Surrogate-model predictions

crystal & space group & case & method & result \\
\hline
zinc-blende BAs & - & Zr in interstitial configuration, q = +1 & ML-estimated r2SCAN & kinetic barrier to long-range diffusion 2.19 eV \\
bulk 2H-WS2 & - & interstitially diffusing Nb carrying total charge +1 & estimated r2SCAN & migration energy 1.41 eV \\
θ-Al2O3 & - & F interstitial in the +1 charge state & surrogate r2SCAN & rate-limiting migration barrier 1.33 eV \\
4H-SiC & - & -1 state of Sn_C–V_C pair & estimated r2SCAN & kinetic barrier to long-range diffusion 5.11 eV \\
HfO2 & P21/c & N_int, q = -1, monoclinic & ML-estimated HSE06 & activation energy for migration 2.01 eV \\
LiTaO3 & - & interstitial Au atom carrying total charge +2, rhombohedral & ML-estimated r2SCAN & long-range migration barrier 1.43 eV \\
BeO & P63mc & interstitial Fe carrying total charge +2, wurtzite & ML-estimated r2SCAN & activation energy for migration 1.7 eV \\
HfSiO4 & I41/amd & vacancy-assisted Se on O sites (with V_O), q = +2, zircon-type & ML-r2SCAN & hopping barrier for long-range diffusion 2.98 eV \\
C & Fd-3m & Re_C–V_C pair with charge +1, diamond-cubic & ML-predicted r2SCAN & hopping barrier for long-range diffusion 9.26 eV \\
cubic BN & - & interstitial Pd with charge 0 & ML-r2SCAN & energy barrier for diffusion (excluding formation) 1.06 eV \\
YF3 & Pnma & Hf migration by the interstitial mechanism, orthorhombic, charge +4 & surrogate HSE06 & hopping barrier for long-range diffusion 2.24 eV \\
S1 Zn1 & F-43m, no. 216 & interstitial vanadium diffusion, zinc-blende, q=+2 & ML-r2SCAN meta-GGA & migration barrier 1.18 eV \\
In0.5Ga0.5As, with In and Ga in alternate (001) planes (the real alloy is mostly random) & - & H interstitial [-1] & ML-estimated HSE06 & migration barrier 0.76 eV \\
wurtzite AlN & - & mobile interstitial Pd, q = +2 & ML-r2SCAN & diffusion barrier 1.49 eV \\
TaN & - & La on N moving with a neighbouring V_N, WC-type & estimated r2SCAN & long-range migration barrier 4.56 eV \\
ZrSiO4 & - & vacancy-assisted N on O sites (with V_O) in charge state 0, zircon-type & ML-r2SCAN & migration barrier 3.21 eV \\